# Neural-network predictions for known or invented materials (not first-principles results)

[ML-HSE06 + spin-orbit coupling] In0.1875Ga0.8125Sb/GaAs0.0625P0.9375 heterojunction on AlAs0.36P0.64(001) (remark: this method failed a lab check): band offset VBM(first layer) − VBM(second layer) = 1.6 eV
[ML-HSE06 + spin-orbit coupling] In0.3125Ga0.6875Sb/In0.5Al0.5As heterojunction on InSb(001) (remark: this method failed a lab check): band offset VBM(first layer) − VBM(second layer) = 0.4 eV
[ML-HSE06 + spin-orbit coupling] AlAs0.375Sb0.625/InP on InP(001) (remark: this method failed a lab check): band offset VBM(first layer) − VBM(second layer) = 0.6 eV
[ML-HSE06 + spin-orbit coupling] In0.0625Ga0.9375Sb/In0.3125Al0.6875As heterojunction on InP(001) (remark: this method failed a lab check): band offset VBM(first layer) − VBM(second layer) = 1.2 eV
[ML-HSE06 + spin-orbit coupling] Si0.34375Ge0.65625/Si0.78125Ge0.21875 heterojunction on Si0.53125Ge0.46875(001) (remark: this method failed a lab check): band offset VBM(first layer) − VBM(second layer) = 0.3 eV
[ML-HSE06 + spin-orbit coupling] Zn0.375Cd0.625Se/Al0.25Ga0.75As0.625Sb0.375 on InP(001) (remark: this method failed a lab check): band offset VBM(first layer) − VBM(second layer) = -1.1 eV
[ML-HSE06 + spin-orbit coupling] In0.5Ga0.5As0.3125P0.6875/AlAs0.125P0.6875Sb0.1875 heterojunction on GaAs(001) (remark: this method failed a lab check): band offset VBM(first layer) − VBM(second layer) = 0.2 eV
[ML-HSE06 + spin-orbit coupling] In0.5Ga0.5Sb/Zn0.25Cd0.75S0.4375Te0.5625 heterojunction on GaAs(001) (remark: this method failed a lab check): band offset VBM(first layer) − VBM(second layer) = 1.3 eV
[ML-HSE06 + spin-orbit coupling] ZnS0.75Te0.25/GaAs on GaP(001) (remark: this method failed a lab check): band offset VBM(first layer) − VBM(second layer) = -0.8 eV
[ML-HSE06 + spin-orbit coupling] In0.0625Ga0.9375As0.625P0.375/AlAs0.625P0.375 heterojunction on Ge(110) (remark: this method failed a lab check): band offset VBM(first layer) − VBM(second layer) = 0.6 eV
[ML-HSE06 + spin-orbit coupling] In0.1875Ga0.8125As0.1875Sb0.8125/In0.625Al0.3125Ga0.0625As0.8125Sb0.1875 heterojunction on InAs(001) (remark: this method failed a lab check): band offset VBM(first layer) − VBM(second layer) = 0.5 eV
[ML-HSE06 + spin-orbit coupling] CdS0.25Se0.75/Al0.3125Ga0.6875As on InAs(001) (remark: this method failed a lab check): band offset VBM(first layer) − VBM(second layer) = -1.0 eV
[ML-HSE06 + spin-orbit coupling] In0.125Al0.25Ga0.625P0.125Sb0.875/In0.625Al0.1875Ga0.1875As0.5Sb0.5 heterojunction on GaSb(001) (remark: this method failed a lab check): band offset VBM(first layer) − VBM(second layer) = 0.2 eV
[ML-HSE06 + spin-orbit coupling] Si0.125Ge0.875/MgS0.8125Se0.1875 heterojunction on GaAs(001) (remark: this method failed a lab check): band offset VBM(first layer) − VBM(second layer) = 2.5 eV
[ML-HSE06 + spin-orbit coupling] Al0.0625Ga0.9375As/Al0.9375Ga0.0625As heterojunction on AlAs0.9375P0.0625(001) (remark: this method failed a lab check): band offset VBM(first layer) − VBM(second layer) = 0.5 eV
[ML-HSE06 + spin-orbit coupling] In0.25Al0.6875Ga0.0625P/Al0.5Ga0.5As0.125P0.875 heterojunction on GaP(001) (remark: this method failed a lab check): band offset VBM(first layer) − VBM(second layer) = -0.1 eV